Rough figures, taken from calculations and perturbed at random

{"formula": "4H-SiC", "sg": "P63mc", "case": "nearest-neighbor pair of phosphorus on the carbon site and nitrogen on the carbon site", "xc": "approximate HSE06", "pair binding energy for a Fermi level at the valence band's top [eV]": -0.42}
{"formula": "LaAlO3", "sg": "R-3c", "case": "migration of interstitial Cl, rhombohedral, charge +1", "xc": "approximate r2SCAN", "migration barrier (in all three dimensions) [eV]": 1.48}
{"formula": "wurtzite GaN", "case": "tin replacing a gallium atom paired with a N_i interstitial", "xc": "approximate HSE06", "+2/+1 level below the conduction band minimum [eV]": 1.91}
{"formula": "diamond cubic Si", "sg": "Fd-3m", "case": "complex of the As-on-Si substitution and the F interstitial at nearest-neighbour separation", "xc": "approximate HSE06", "complex binding energy with E_F at mid-gap [eV]": 0.18}
{"formula": "monoclinic HfO2", "case": "nearest-neighbour configuration of the N_i defect and substitutional Si on the Hf site", "xc": "approximate HSE06", "remark": "the host may rearrange around Si_Hf–N_i(-3); N_i(-3) can rearrange into a lower defect; the host may rearrange around N_i(-3); N_i can rearrange into a lower defect", "pair binding energy at total charge -3 [eV]": 1.46}
{"formula": "Y3Al5O12", "sg": "Ia-3d", "case": "Cl migration by the interstitial mechanism, garnet, charge -1", "xc": "approximate HSE06", "remark": "In r2SCAN a form with the displaced host atom further from the guest, or the host further rearranged, lies up to 0.7 eV below the lowest compact form", "migration barrier (along [1 -1 1]) [eV]": 1.02}
{"formula": "wurtzite AlN", "case": "nearest-neighbor pair of a V_N vacancy and Mg substituting for Al", "xc": "approximate HSE06", "defect-pair binding energy for Mg_Al(-1) + v_N(-1) → Mg_Al–v_N(-2) [eV]": -0.18}
{"formula": "SnO2", "sg": "P42/mnm", "case": "C migration by the interstitial mechanism, rutile, charge +4", "xc": "approximate r2SCAN", "migration enthalpy (along [0 0 1]) [eV]": 0.89}
{"formula": "cubic GaAs", "case": "In on the Ga site beside substitutional Be on the Ga sublattice", "xc": "approximate HSE06", "complex binding energy with E_F at the conduction band's bottom [eV]": -0.47}
{"formula": "β-Ga2O3", "case": "Al on Ga's site next to Be on Ga's site", "xc": "approximate HSE06", "binding energy when E_F lies at the conduction band's bottom [eV]": -0.2}
{"formula": "bixbyite In2O3", "sg": "Ia-3", "case": "Ga on In's site next to Ti on In's site", "xc": "approximate HSE06", "fixed-charge binding energy for Ga_In(+1) + Ti_In(+1) → Ga_In–Ti_In(+2) [eV]": -0.06}
{"formula": "bixbyite Sc2O3", "case": "Mg at a Sc site", "xc": "approximate HSE06", "position of the 0/-1 level above the VBM [eV]": 0.43}
{"formula": "α-quartz SiO2", "case": "arsenic replacing a silicon atom next to an arsenic atom occupying a silicon site", "xc": "approximate HSE06", "fixed-charge binding energy for As_Si(+1) + As_Si(+1) → As_Si–As_Si(+2) [eV]": -0.64}
{"formula": "alpha-Al2O3", "case": "Ca on Al's site next to N on O's site", "xc": "approximate HSE06", "energy lowering upon pairing, Ca_Al(-1) + N_O(+1) → Ca_Al–N_O(0) [eV]": 1.35}
{"formula": "B4 ZnO", "case": "oxygen vacancy paired with interstitial hydrogen", "xc": "approximate HSE06", "remark": "the atom fills the vacancy", "binding energy, neutral complex from neutral partners [eV]": 1.14}
{"formula": "HfZrO4", "sg": "Pc", "case": "La substituting for Hf paired with Ta on the Hf site, an ordered alloy", "xc": "approximate HSE06", "fixed-charge binding energy for La_Hf(-1) + Ta_Hf(0) → La_Hf–Ta_Hf(-1) [eV]": 0.23}
{"formula": "TiO2", "case": "-5 state of Ti-site La with an adjacent Ti vacancy, anatase", "xc": "approximate r2SCAN", "activation energy for migration (along [1 0 0]) [eV]": 2.16}
{"formula": "beta-Si3N4", "sg": "P63/m", "case": "C on N's site next to Ti on Si's site", "xc": "approximate HSE06", "Fermi-level-dependent binding energy at the valence band's top [eV]": -0.61}
{"formula": "orthorhombic YF3", "case": "-2 state of interstitial O", "xc": "approximate r2SCAN", "migration barrier (within the (1 0 0) plane) [eV]": 1.48}
{"formula": "GaP", "case": "La_Ga bound to a nearest-neighbour Ga vacancy [-3], zinc-blende", "xc": "approximate HSE06", "remark": "The r2SCAN search in 216 sites also met a path whose top is at only about 2.2 eV", "kinetic barrier to long-range diffusion (in all three dimensions) [eV]": 3.01}
{"formula": "Ge-I", "case": "interstitial H with Al at a site normally held by Ge as its nearest neighbour", "xc": "approximate HSE06", "binding energy in the neutral charge state [eV]": 1.17}
{"formula": "Co", "case": "Ti_Co with a neighbouring V_Co, hcp", "xc": "approximate r2SCAN", "migration energy (in all three dimensions) [eV]": 0.98}
{"formula": "crystalline InGaZnO4, with Ga and Zn ordered in rows", "case": "complex of Al substituting for Zn and a V_In vacancy", "xc": "approximate HSE06", "remark": "Al_Zn–v_In(+1) can rearrange into a lower defect; the host may rearrange around Al_Zn–v_In(+1); Al_Zn–v_In can rearrange into a lower defect", "location of ε(+1/-1) above the valence band edge [eV]": 1.12}
{"formula": "zinc-blende InP", "case": "Mg_In substitutional defect and substitutional O on the P site on neighbouring sites", "xc": "approximate HSE06", "fixed-charge binding energy for Mg_In(-1) + O_P(+1) → Mg_In–O_P(0) [eV]": 0.64}